| formula | space group | functional | remark | predicted band-gap energy [eV] |
|---|---|---|---|---|
| Al₂SnS | Ia3̄ | ML-DD-r2SCANH | - | 1.07 |
| Li₂LaBr₅ | Pnma | ML-DD-r2SCANH with spin-orbit coupling | - | 6.27 |
| Sr₂Mg₃Sn₅O₁₀ | C2 | ML-HSE | - | 1.97 |
| TbV₂O₄ | C2 | ML-HSE | 4f levels left out | 1.45 |
| Sr₂Sc₂O₅ | R3̄m | ML-HSE | - | 4.76 |
| KBa₃Si₅B₇O₂₄ | P3 | ML-HSE | - | 7.07 |
| LaSbON2 | Fmmm | ML-HSE | - | 1.55 |
| FeIn6Pt | P4/mmm | ML-HSE | - | 0.00 |